| Crystal | Space group | Case | Theory | Remark | Result |
|---|---|---|---|---|---|
| LaPuAl2N5 | P-1, triclinic | T/K = 300 | ML-r2SCAN | - | isotopically pure lattice thermal conductivity 7.7 W/(m K) |
| LiCuMg3S4 | R3m | interstitial Mg, in the growth that favours it most | ML-r²SCAN with HSE06 band edges | further charges may be stable | formation energy with Fermi level in mid gap 3.86 eV |
| PbNd4Te3 | Cmmm, orthorhombic | - | ML-r2SCAN | 4f levels left out | estimated band gap 0.00 eV |
| ordered Ba0.2Sr0.8 | I4/m, tetragonal | - | ML-r2SCAN | - | formation energy 0.03 eV/atom |
| (012) Y2AuSi3 surface | Fddd, orthorhombic | - | ML-RPBE | - | adsorption energy of Cl by RPBE -1.79 eV |
| 1L Bi2Te3 in contact with Ag(100) | - | - | ML-r²SCAN+rVV10 with HSE06 band edges | this method failed a lab check | electron barrier -0.81 eV |
| Zn0.5625Cd0.25Mg0.1875Te/Zn0.5Cd0.5S0.1875Se0.375Te0.4375 heterojunction, pseudomorphic on GaSb(001) | - | - | ML-HSE06+SOC | this method failed a lab check | electron barrier from the first layer into the second -0.73 eV |
| (11-23) Bi2MnTiO6 surface | R3, rhombohedral | - | ML-r2SCAN | - | ionization energy 4.54 eV |